Output of a DFT surrogate for materials that may not exist

crystal	symmetry	method	VB1–VB2 splitting in the spin channel of the VBM [eV]
CsTlCuBr4	P2_1/m	ML-r2SCAN+rVV10	0.013
CeTaO4	I4_1/a	ML-r2SCAN+U	0.004
Cr2MgF8	P1	ML-r2SCAN+U	0.020
PrMn2PaO8	I-4	ML-r2SCAN+U	0.069
NiGa2MoO6	C2/c	ML-r2SCAN+U	0.009
CoF3	Pnma	ML-r2SCAN+U+rVV10	0.000
FeBi2Se4	C2/m	ML-r2SCAN+rVV10	0.375
SrLa3Mn2Fe2O12	C2	ML-r2SCAN+U	0.472